Estimated by a model fitted to DFT

Compound; System; Method; Remark; Charge-state transition level (+/0) referenced to the VBM [eV]
Si; Mn at an interstitial site next to Cl at an interstitial site (Mn_i–Cl_i); ML-predicted HSE; shallow levels aren't counted; 0.75